Machine-learning estimates, not calculations

Zn (0001) in contact with ZnTiO$_3$ (0001) (ilmenite type)
functional: ML-predicted r²SCAN+rVV10
remark: this method failed a lab check: a work of adhesion's change between two substrates
ideal work of separation: 1 J m-2

fcc Pt (110)/monoclinic Nb$_6$C$_5$ (11-1)
functional: ML-predicted r²SCAN+rVV10
ideal work of separation: 4.9 J m-2

A15 Nb$_3$Te (110)/η′-Cu$_6$Sn$_5$ (001)
functional: ML-predicted r²SCAN+rVV10
ideal work of separation: 3.9 J m-2

L12 NbIr$_3$ (110)/half-Heusler YPtSb (110)
functional: ML-predicted r²SCAN+rVV10
remark: this method failed a lab check: work of separation
ideal work of separation: 3.8 J m-2

fcc Pb (111)/β-W (111)
functional: ML-predicted r²SCAN+rVV10
ideal work of separation: 3.2 J m-2

tetragonal MoSi$_2$ (001)/cubic Sc$_2$O$_3$ (100)
functional: ML-predicted r²SCAN+rVV10
remark: this method failed a lab check: work of separation
ideal work of separation: 1.6 J m-2

bcc Nb (110)/rhombohedral Ni$_3$C (10-14)
functional: ML-predicted r²SCAN+rVV10
ideal work of separation: 5 J m-2

LaBi(100) grown on BaSnF6(01-12)
functional: ML-predicted r²SCAN+rVV10
remark: this method failed a lab check: work of separation
ideal work of separation: 0.8 J m-2

cubic ScPt (110)/rhombohedral AlF$_3$ (01-12)
functional: ML-predicted r²SCAN+rVV10
remark: this method failed a lab check: work of separation
ideal work of separation: 0.8 J m-2

Pbcn W2C(010) on I4/mmm Ba4Sb2O(101)
functional: ML-predicted r²SCAN+rVV10
remark: this method failed a lab check: work of separation
ideal work of separation: 1.8 J m-2

Pm-3n Mo3Si(111) on Pnma ZrGe(001)
functional: ML-predicted r²SCAN+rVV10
ideal work of separation: 3.5 J m-2

P21/c MoO2(10-1) on Pm-3m ErMg(110)
functional: ML-predicted r²SCAN+rVV10
ideal work of separation: 3.6 J m-2

bcc K (100)/trigonal La$_2$O$_3$ (01-11)
functional: ML-predicted r²SCAN+rVV10
remark: this method failed a lab check: work of separation
ideal work of separation: 0.3 J m-2

cubic ScPt (110)/NaTl-type LiGa (110)
functional: ML-predicted r²SCAN+rVV10
ideal work of separation: 1.8 J m-2

tetragonal NbTe$_4$ (100)/TaN (11-20) (P-62m)
functional: ML-predicted r²SCAN+rVV10
ideal work of separation: 0.5 J m-2

Fm-3m Yb(100) on Fm-3m Co2MnGa(100)
functional: ML-predicted r²SCAN+rVV10
ideal work of separation: 2.9 J m-2

monoclinic Nb$_2$Se (001)/tetragonal Ag$_2$BaGeS$_4$ (001)
functional: ML-predicted r²SCAN+rVV10
remark: this method failed a lab check: work of separation
ideal work of separation: 0.6 J m-2

P63/mmc Mo2GaC(0001) on Pbca ZnSb(001)
functional: ML-predicted r²SCAN+rVV10
remark: this method failed a lab check: work of separation
ideal work of separation: 2.8 J m-2

hexagonal CuS (0001)/trigonal SnSe$_2$ (0001)
functional: ML-predicted r²SCAN+rVV10
remark: this method failed a lab check: work of separation
ideal work of separation: 0.9 J m-2

Pm-3m RuAl(100) on P4/mmm NbRu(111)
functional: ML-predicted r²SCAN+rVV10
ideal work of separation: 6.3 J m-2

hexagonal VB$_2$ (10-12)/tetragonal AgGaS$_2$ (101)
functional: ML-predicted r²SCAN+rVV10
remark: this method failed a lab check: work of separation
ideal work of separation: 2.4 J m-2

hexagonal YB$_2$ (10-11)/CsCl-type TlCl (110)
functional: ML-predicted r²SCAN+rVV10
remark: this method failed a lab check: work of separation
ideal work of separation: 1.1 J m-2

AlB2-type ThNi$_2$ (10-10)/cubic SiGe (110)
functional: ML-predicted r²SCAN+rVV10
remark: this method failed a lab check: work of separation
ideal work of separation: 4.3 J m-2

hexagonal YGa$_2$ (11-20)/cubic LaPb$_3$ (111)
functional: ML-predicted r²SCAN+rVV10
ideal work of separation: 1.6 J m-2

cubic CoGa (111)/tetragonal Ba$_2$HfS$_4$ (001)
functional: ML-predicted r²SCAN+rVV10
remark: this method failed a lab check: work of separation
ideal work of separation: 1.3 J m-2

marcasite-type NiSb$_2$ (101)/orthorhombic Nb$_2$C (100)
functional: ML-predicted r²SCAN+rVV10
ideal work of separation: 2.5 J m-2

R-3c LaAlO3(01-12) on P21/m ZrSe3(001)
functional: ML-predicted r²SCAN+rVV10
ideal work of separation: 0.5 J m-2

Fd-3m SrPd2(111) on I41/amd Sn(110)
functional: ML-predicted r²SCAN+rVV10
ideal work of separation: 2.1 J m-2

monoclinic Ni$_5$Ge$_3$ (100)/fluorite-type PtIn$_2$ (110)
functional: ML-predicted r²SCAN+rVV10
ideal work of separation: 2.5 J m-2

cubic Laves phase PrPt$_2$ (100)/orthorhombic CaZrO$_3$ (100)
functional: ML-predicted r²SCAN+rVV10
remark: this method failed a lab check: work of separation
ideal work of separation: 1.9 J m-2

hexagonal NbSe$_2$ (0001)/tetragonal PbClF (001)
functional: ML-predicted r²SCAN+rVV10
remark: this method failed a lab check: work of separation
ideal work of separation: 0.2 J m-2

hexagonal AuSn (0001)/cubic TbHg (111)
functional: ML-predicted r²SCAN+rVV10
ideal work of separation: 2.9 J m-2